Neural-network predictions (not simulated directly):

| formula | theory | remark | energy of formation [eV per atom] |
|---|---|---|---|
| a-Ge–As–Se (7 at.% Ge, 45 at.% As and 48 at.% Se) | ML-r2SCAN+rVV10 | a learned potential made the glass | -0.04 |
| amorphous germanium tin silicon hafnium oxide (Ge0.64Sn0.2Si0.11Hf0.05O2) | ML-r2SCAN+rVV10 | a learned potential made the glass | -1.91 |
| a-Hf-Al-Si-O-N (cation ratio Hf:Al:Si = 53:26:21, N/(N+O) = 0.27) | ML-r2SCAN+rVV10 | a learned potential made the glass | -2.86 |
| amorphous Si46N54 at 2.537 g/cm³ | ML-r2SCAN+rVV10 | a learned potential made the glass | -0.91 |
| a-AlLaSiOx (Al:La:Si = 54:41:5) | ML-r2SCAN+rVV10 | a learned potential made the glass | -3.46 |
| amorphous Sn61Al39 oxide | ML-r2SCAN+rVV10 | a learned potential made the glass | -2.24 |
| amorphous Hf68Zr15Y9Ti8 oxide | ML-r2SCAN+rVV10 | a learned potential made the glass | -3.71 |
| amorphous lutetium zirconium oxide (Zr/(Lu+Zr) = 0.08) | ML-r2SCAN+rVV10 | a learned potential made the glass | -3.70 |
| a-TaHfAlOx (Ta:Hf:Al = 49:39:12) | ML-r2SCAN+rVV10 | a learned potential made the glass | -3.31 |
| a-As–Sb–Se (28 at.% As, 21 at.% Sb and 51 at.% Se) | ML-r2SCAN+rVV10 | a learned potential made the glass | -0.08 |
| amorphous Sn51Zn26S23 oxide | ML-r2SCAN+rVV10 | a learned potential made the glass | -1.78 |
| a-Si-La-O-N (cation ratio Si:La = 92:8, N/(N+O) = 0.63) | ML-r2SCAN+rVV10 | a learned potential made the glass | -1.76 |
| a-W-In-O (cation ratio W:In = 60:40) | ML-r2SCAN+rVV10 | a learned potential made the glass | -2.13 |
| amorphous C49Si51 at 3.112 g/cm³ | ML-r2SCAN+rVV10 | a learned potential made the glass | 0.14 |
| a-Hf-Mg-O-N (cation ratio Hf:Mg = 86:14, N/(N+O) = 0.49) | ML-r2SCAN+rVV10 | a learned potential made the glass | -2.64 |
| Co–Zr–B–P metallic glass (59 at.% Co, 15 at.% Zr, 5 at.% B and 21 at.% P) | ML-r2SCAN meta-GGA | a learned potential made the glass | -0.38 |